Predictions of a model fitted to DFT (not first-principles results).

ML-HSE06 predicts that LuNiO2 in I41/amd has an estimated energy band gap of 1.68 eV.
ML-HSE06 gives LaNi2InGe in P4/nmm an estimated energy band gap of 0.00 eV.
ML-HSE06 gives Si9Ge3Se16 in P63mc an estimated energy band gap of 1.77 eV.
ML-HSE06 gives durangite (NaAl(AsO4)F) an estimated energy band gap of 6.06 eV.
ML-HSE06 gives Cs2PbNpF8 in I-4m2 an estimated energy band gap of 3.94 eV.
ML-HSE06 predicts that MnAu6Zn in R32 has an estimated energy band gap of 0.00 eV.
ML-HSE06 predicts that AcVO4 in I41/amd has an estimated energy band gap of 4.73 eV.
ML-HSE06 gives HgZnF4 in I4/mcm an estimated energy band gap of 3.82 eV.
ML-HSE06 gives AgPdSnSe4 in Imma an estimated energy band gap of 0.00 eV.
ML-HSE06 gives Sn3BPd6 in R-3 an estimated energy band gap of 0.00 eV.
ML-HSE06 predicts that Cu2NiHf3Se8 in R-3m has an estimated energy band gap of 0.41 eV.
ML-HSE06 gives LaGaSe2 in R-3m an estimated energy band gap of 1.36 eV.
ML-HSE06 gives CaLu3AlSiO9 in P21/c an estimated energy band gap of 5.88 eV.
ML-HSE06 gives BaNa3Se3 in Pm-3n an estimated energy band gap of 0.00 eV.
ML-GW (G0W0@HSE06) gives LiAl2AgSeO3 in I-4 an estimated energy band gap of 4.32 eV.
ML-HSE06 predicts that Cd2Ni(OH)6 in P-1 has an estimated energy band gap of 3.40 eV.